compound	symmetry	functional	result
Ta₅V₁₀Ir₃Rh₆	P4/mmm, No. 123	ML-r²SCAN+rVV10	cohesive energy 6.61 eV/atom
In₂Ga₆Fe₃Ni₂Ge₆	Cmcm, No. 63	ML-DFT (r2SCAN)	DOS at EF 0.294 per eV per atom
BaFe₄Be₄	P4₂/n, No. 86	ML-DFT-PBEsol	maximum local magnetic moment 1.80 Bohr magnetons
PtSi₃As₂	P1, No. 1	ML-DFT (r2SCAN)	polaron binding energy Ep (holes) 2.05 meV
Rb₄AgSb₃O₁₂	Pca2₁, No. 29	ML-r²SCAN shifted to the HSE06 gap	static index of refraction (electronic only) 1.92
Mg₂SeS	Pmmn, No. 59	ML-r²SCAN with spin–orbit coupling	SOC-induced valence-band spin splitting 0.00 meV
Bi₂Se₃(0001) (R3̄m) deposited on BaSrTi₂O₆(110) (I4mm) [perovskite (100)]	-	ML-r²SCAN+rVV10	interfacial dipole -0.28 eV
TlLi₂CoF₈	P2/m, No. 10	ML-r²SCAN+U shifted to the HSE06 gap	direct optical absorption onset E_onset at 1 μm⁻¹ 4.35 eV
Zn10Ag2Bi4As6Pd3	R3m	ML-DFT (r2SCAN)	transverse contraction ratio 0.373
BiSr3O6	Cmmm	ML-DFT (r2SCAN)	spin-orbit-corrected formation energy per atom -2.18 eV/atom
SrCa3Ti4O12	Pm	ML-DFT (r2SCAN)	magnetization M 0.000 Bohr magnetons per atom
HfTi₂O₅(530) surface	Cmc2₁, No. 36	ML-DFT (r2SCAN)	predicted band gap at the surface 0.93 eV